Estimates, from a fitted model

For each compound: ML-estimated highest zone-center phonon frequency [cm⁻¹]; ML-estimated bulk modulus [GPa]; ML-estimated melting point T_m [kelvin]
Na3BiS3 is 301, 25.7, 987
Na2MoCl6 is 356, 17.0, 713
V2SiS5 is 560, 76, 1530
CuS12 is 570, 11.6, 427
RbKNiC2 is 1736, 31.2, 1056
Pd3Br8 (R-3m) is 252, 16.1, 543
HfSiSe4 is 454, 38.0, 1389
H0.05MgP1.5Sb0.5 is 597, 48.4, 1027
Y2Hg2S5 is 364, 55, 1387
CsSn2N3 is 717, 90, 1375
Sr2Ti3Te3O14 is 857, 63, 1408
CuNi4O8 is 628, 138, 1350
GaClO is 770, 31.6, 1004
KBe4As3 is 565, 50, 1640
KPdC2 is 2138, 36.0, 1085
Gd2NiPdO6 is 625, 174, 1841